Crystal & Space group & System & Functional & Result \\
\hline
FeP2O6 & C2/m & at 300 K & ML-r2SCAN+U & k$_L$ (no isotope scattering) 4.3 W/m·K \\
Be18Al3CrO24 & P-31m & at 300 K & ML-r2SCAN+U & k$_L$ (no isotope scattering) 65 W/m·K \\
monoclinic Na$_{15}$AuMo$_8$O$_{32}$ & C2/m, monoclinic & temperature: 300 & ML-r²SCAN & r2SCAN-BTE orientationally averaged lattice thermal conductivity at 300 K in the isotopically pure limit 0.97 W/m·K \\
triclinic Ti$_2$Al$_2$Zn$_3$GeN$_8$ & P$\bar{1}$, triclinic & 300 K & ML-r²SCAN & k$_L$ (no isotope scattering) 33 W/m·K \\
rhombohedral Bi$_2$Se$_2$S & R$\bar{3}$m, rhombohedral & - & ML-r2SCAN+rVV10 & r2SCAN-BTE orientationally averaged lattice thermal conductivity at 300 K in the isotopically pure limit 2.44 W/m·K \\
orthorhombic HgIn$_4$P$_4$S & Imm2, orthorhombic & - & ML-r²SCAN & r2SCAN-BTE orientationally averaged lattice thermal conductivity at 300 K in the isotopically pure limit 5.1 W/m·K \\
monoclinic K$_2$PbHfS$_4$ & C2/c, monoclinic & 300 K & ML-r2SCAN+rVV10 & k$_L$ (no isotope scattering) 1.16 W/m·K \\
Ca2Nd6Se3SBr2O8 & Amm2 & at 300 K & ML-r²SCAN & k$_L$ (no isotope scattering) 3.12 W/m·K \\
Ba4 Er1 O12 Ru3 & Cm, #8 & at 300 K & ML-r²SCAN & k$_L$ (no isotope scattering) 2.22 W/m·K \\
trigonal AsTeI & P3m1, trigonal & 300 K & ML-r2SCAN+rVV10 & k$_L$ (no isotope scattering) 1.99 W/m·K \\
monoclinic BiPr$_3$Ga$_4$O$_{12}$ & Pm, monoclinic & - & ML-r²SCAN & r2SCAN-BTE orientationally averaged lattice thermal conductivity at 300 K in the isotopically pure limit 3.8 W/m·K \\
rhombohedral Li$_2$Mg$_7$Al$_2$TeSe$_4$S$_6$ & R$\bar{3}$m, rhombohedral & - & ML-r2SCAN+rVV10 & r2SCAN-BTE orientationally averaged lattice thermal conductivity at 300 K in the isotopically pure limit 4.9 W/m·K \\
rhombohedral Li$_8$SnO$_6$ & R$\bar{3}$, rhombohedral & - & ML-r²SCAN & r2SCAN-BTE orientationally averaged lattice thermal conductivity at 300 K in the isotopically pure limit 5.2 W/m·K \\
orthorhombic Be$_4$Ti$_3$O$_{10}$ & Pbca, orthorhombic & - & ML-r²SCAN & r2SCAN-BTE orientationally averaged lattice thermal conductivity at 300 K in the isotopically pure limit 6.7 W/m·K \\
CaY4O7 & C2/c & - & ML-r²SCAN & r2SCAN-BTE orientationally averaged lattice thermal conductivity at 300 K in the isotopically pure limit 5.4 W/m·K \\
NaCaTiNb2RhS8 & P-1, triclinic & at 300 kelvin & ML-r²SCAN & k$_L$ (no isotope scattering) 1.90 W/m·K \\
monoclinic Sr$_2$GaUO$_6$ & P2$_1$/c, monoclinic & temperature: 300 & ML-r²SCAN & r2SCAN-BTE orientationally averaged lattice thermal conductivity at 300 K in the isotopically pure limit 3.9 W/m·K \\
orthorhombic Rb$_2$ZnS$_2$ & Ibam, orthorhombic & - & ML-r2SCAN+rVV10 & r2SCAN-BTE orientationally averaged lattice thermal conductivity at 300 K in the isotopically pure limit 1.42 W/m·K \\
tetragonal Ga$_4$SnSb$_2$Te & I$\bar{4}$2m, tetragonal & - & ML-r2SCAN+rVV10 & r2SCAN-BTE orientationally averaged lattice thermal conductivity at 300 K in the isotopically pure limit 14.5 W/m·K \\
monoclinic CaCuCrSe$_3$ & P2$_1$/m, monoclinic & - & ML-r²SCAN & r2SCAN-BTE orientationally averaged lattice thermal conductivity at 300 K in the isotopically pure limit 2.08 W/m·K \\
tetragonal MoW$_2$I$_{12}$O$_3$ & I4, tetragonal & 300 K & ML-r2SCAN+rVV10 & k$_L$ (no isotope scattering) 0.90 W/m·K \\
orthorhombic K$_3$RbY$_8$Au$_4$O$_{20}$ & Amm2, orthorhombic & temperature: 300 & ML-r²SCAN & r2SCAN-BTE orientationally averaged lattice thermal conductivity at 300 K in the isotopically pure limit 4.2 W/m·K \\
rhombohedral KAs$_2$S$_3$ & R$\bar{3}$m, rhombohedral & 300 K & ML-r²SCAN & k$_L$ (no isotope scattering) 0.70 W/m·K \\
rhombohedral Li$_3$Al$_2$(PO$_4$)$_3$ & R$\bar{3}$, rhombohedral & 300 K & ML-r2SCAN+U & k$_L$ (no isotope scattering) 5.2 W/m·K \\
tetragonal InIr$_3$S$_6$ & I4$_1$/amd, tetragonal & temperature: 300 & ML-r2SCAN+rVV10 & r2SCAN-BTE orientationally averaged lattice thermal conductivity at 300 K in the isotopically pure limit 17.0 W/m·K \\
K2CaBiHF8 & P42/mcm & at 300 K & ML-r²SCAN & k$_L$ (no isotope scattering) 0.91 W/m·K \\
Al1 La3 S7 Zn1 & P6$_{3}$, #173 & at 300 K & ML-r²SCAN & k$_L$ (no isotope scattering) 1.77 W/m·K \\
triclinic MgCdGaGe$_2$As$_5$ & P$\bar{1}$, triclinic & - & ML-r2SCAN+rVV10 & r2SCAN-BTE orientationally averaged lattice thermal conductivity at 300 K in the isotopically pure limit 7.0 W/m·K \\
orthorhombic GeAsSe & Pnna, orthorhombic & 300 K & ML-r2SCAN+rVV10 & k$_L$ (no isotope scattering) 3.8 W/m·K \\
Mn4HPdF9 & Cmce & at 300 K & ML-r2SCAN+U & k$_L$ (no isotope scattering) 3.10 W/m·K \\
monoclinic BaAu$_3$GaS$_4$ & Pc, monoclinic & 300 K & ML-r²SCAN & k$_L$ (no isotope scattering) 0.62 W/m·K \\
triclinic HgGaSi$_5$As$_3$ & P1, triclinic & 300 K & ML-r2SCAN+rVV10 & k$_L$ (no isotope scattering) 5.7 W/m·K \\